Estimates, from a fitted model

Columns: ML-estimated volume per atom [Å^3]; ML-estimated thermal conductivity [W/(m K)]; ML-estimated Debye temperature Θ_D [kelvins]; ML-estimated formation enthalpy [eV/atom]; ML-estimated hardness [HV]
tantalum lead oxide (TaPbO3) is 13.58 9.7 330 -2.38 639
NdNaRb2B2O6 is 14.74 1.32 340 -2.74 434
MnPH7Ba3BrO5 is 14.63 1.19 270 -1.73 206
praseodymium potassium gold oxide (Pr4KAuO8) (Cmmm, no. 65) is 15.64 1.42 350 -2.90 716
Dy7O25SbSn6 is 12.66 2.39 480 -2.88 1245
bismuth strontium telluride (Bi2Sr3Te6) is 35.3 0.75 180 -1.07 100
NiCs2Si3Se8 is 28.9 0.74 160 -0.84 201
thulium copper germanide (TmCuGe) is 18.13 8.0 340 -0.67 395
ErTeO3F is 14.95 1.52 270 -2.70 460
ErSbPd2 is 18.89 12.3 210 -0.98 325
Rb3AsSe3 is 35.6 0.67 140 -1.06 67
intermetallic In3PdTb is 22.2 20.3 210 -0.67 294
Ho5SbS2 is 24.5 4.31 240 -1.49 400
K2ZnSi3Ag6Se11 is 25.0 0.273 190 -0.56 182
gadolinium tungsten oxide (Gd2W5O18) is 14.74 2.01 310 -2.56 559
strontium samarium platinum sulfide (SrSm2PtS5) is 22.2 1.37 270 -1.91 339